Estimates, from a fitted model

# ML-estimated band gap [eV]; ML-estimated ion-clamped dielectric constant; ML-estimated highest phonon frequency [cm⁻¹]; ML-estimated shear modulus [GPa]
Rb2V3O8 is 0.84, 3.54, 987, 17.7
Cs2Cd0.11Hg5.89S7 is 1.62, 6.0, 331, 13.4
Y0.05Nd1.95S3 is 2.61, 7.2, 319, 37.3
CeKO4 is 2.79, 3.63, 790, 24.7
Fm-3m Cs2HfBr6 is 4.22, 3.18, 217, 7.0
CuIn0.96Ga0.04S2 is 1.52, 7.0, 338, 26.3
Mn0.96Cd0.04Cl2 is 5.30, 3.24, 283, 11.8
Rb3LiW4O14 is 3.60, 3.63, 1031, 30.2